At the ML-r2SCAN+rVV10 with HSE06 band edges level, LiGa(100)/AlInN$_{2}$(010) [wurtzite (10-10)], lattice match 3 (remark: this method failed a lab check) shows an n-type Schottky barrier of 0.74 eV.
At the ML-r2SCAN+U level, CaCoF5 (C2/c) shows an effective mass of a hole (m*$_{h}$) of 10.2 m_0.
At the ML-r2SCAN level, the (101) surface of CaAg8 (I4/mmm) shows an energy of nitrogen adsorption with the regularized-restored SCAN (r²SCAN) functional of 1.18 eV.
At the ML-r2SCAN level, rhombohedral Cs$_{4}$NaSnWO$_{3}$F$_{9}$ (R3m) shows an effective mass of electrons of 11.2 m_0.
At the ML-r2SCAN level, the hexagonal Sc$_{4}$Pa$_{2}$Mn$_{3}$B$_{3}$Se$_{3}$ (10$\bar{1}$0) surface (P$\bar{6}$2m) shows a surface formation energy of 1.23 J m⁻².
At the ML model of a dielectric-dependent hybrid+SOC level, the junction between PbTiO$_{3}$ and KNbO$_{3}$ (substrate: PbZr$_{0.5}$Ti$_{0.5}$O$_{3}$(001)) (remark: this method failed a lab check) shows a conduction band offset ΔE$_{c}$ (positive if lower in PbTiO$_{3}$) of -0.43 eV.
According to ML-r2SCAN, the PtGa$_{2}$/ZnS(110) interface has an areal energy density of the interface of 0.97 J m⁻².
According to ML-HSE06, K3RbLi2In2Te6 (P-1) has a predicted band gap of 2.42 eV.
According to ML-r2SCAN with HSE06 band edges, an interstitial H atom in tetragonal Cu$_{2}$SiO$_{4}$ (I$\bar{4}$2d) (in the growth that favours it most) (remark: further charges may be stable) has a defect formation enthalpy with the Fermi energy at midgap of 0.91 eV.
According to ML-r2SCAN, cubic Ra$_{2}$LuTaO$_{6}$ (Fm$\bar{3}$m) has an effective mass of electrons of 0.72 m_0.
At the ML-r2SCAN level, the FeGe/Ge(111) interface shows an areal energy density of the interface of 1.35 J m⁻².
At the ML-r2SCAN+rVV10 level, hexagonal ordered Ge$_{0.2}$Si$_{0.8}$C (P6$_{3}$mc) shows a compression modulus of 226 GPa.
According to ML-HSE06 on a learned potential's paths, Ba migration by the vacancy mechanism in Ba2Ac2O5 (P21/c) (charge: 2, path: the easiest) has an E$_{mig}$ of 1.08 eV.
At the ML-r2SCAN+rVV10 with HSE06 band edges level, cubic TaN(100)/Ba$_{2}$ZnAs$_{2}$(010) (remark: this method failed a lab check) shows an n-type Schottky barrier of 0.20 eV.
According to ML-r2SCAN, rhombohedral La$_{2}$Te$_{7}$IrPd$_{10}$ (R$\bar{3}$m) has a compression modulus of 96 GPa.
At the ML-r2SCAN with HSE06 band edges level, the CoSn$_{2}$/GaSb(100) interface (remark: this method failed a lab check) shows an n-type Schottky barrier of 0.42 eV.
At the ML-RPBE level, the rhombohedral Pd$_{2}$Ni$_{5}$Hg$_{2}$Sn$_{4}$Te$_{2}$ (01$\bar{1}$2) surface (R$\bar{3}$m) shows a DFT-RPBE adsorption energy E$_{ads}$ of O of 1.16 eV.
According to ML-r2SCAN, Ba3SrTa2O9 (P-3m1) has an optical dielectric constant of 4.06.
At the ML-r2SCAN+rVV10 level, rhombohedral LiScZn$_{17}$ (R3m) shows a compression modulus of 91 GPa.
At the ML model of a learned potential level, non-crystalline Ge$_{18}$S$_{30}$Te$_{52}$ shows a specific mass of 4.47 g/cm^3.
At the ML-r2SCAN level, rhombohedral InSnCl$_{3}$ (R3c) shows an ε$_{elec}$ from r2SCAN of 4.07.
At the ML-r2SCAN+rVV10 level, Pt(111) on NbSi2(0001) (C40 structure) (remark: this method failed a lab check) shows an ideal work of separation (W$_{sep}$) of 5.08 J m⁻².
According to ML-r2SCAN, trigonal Ra$_{4}$Ba$_{2}$Hf$_{5}$TiO$_{18}$ (P$\bar{3}$m1) has an ε$_{elec}$ from r2SCAN of 4.67.
According to ML-r2SCAN+rVV10, the (0001) surface of Li2Sn2Te3 (P-3m1) has a valence band maximum below the vacuum level of 3.62 eV.
According to ML-HSE06+SOC, In0.0625Ga0.9375P0.125Sb0.875/In0.75Al0.25As0.75Sb0.25 on In0.375Al0.625Sb(001) (remark: this method failed a lab check) has a conduction band offset ΔE$_{c}$ (positive if lower in In$_{0.0625}$Ga$_{0.9375}$P$_{0.125}$Sb$_{0.875}$) of -0.25 eV.
According to ML-HSE06+SOC, the junction between Hg$_{0.5}$Mg$_{0.5}$S and Zn$_{0.875}$Mg$_{0.125}$Se (substrate: GaAs(110)) (remark: this method failed a lab check) has a valence band offset ΔE$_{v}$ (positive if lower in Zn$_{0.875}$Mg$_{0.125}$Se) of -0.39 eV.
According to ML-r2SCAN+rVV10, orthorhombic CaPbSe$_{2}$ (Cmcm) has an effective mass of a hole (m*$_{h}$) of 0.239 m_0.
At the ML-r2SCAN level, Ag3Sn on AlGaN2(10-10) shows an areal energy density of the interface of 1.66 J m⁻².
According to ML-r2SCAN+U, Zn2RuTaO6 (P1) has a predicted band gap of 0.65 eV.
According to ML-r2SCAN, triclinic KBa$_{7}$Zr$_{6}$Bi$_{3}$Se$_{7}$O$_{8}$ (P1) has a predicted band gap of 0.64 eV.
According to ML-r2SCAN+rVV10 with HSE06 band edges, TiN(001) on Ta2O5(110) (B-type pentoxide structure) has an n-type Schottky barrier of 1.04 eV.
According to ML-r2SCAN, trigonal Cu$_{2}$HfS$_{3}$ (P31c) has an optical dielectric constant of 9.6.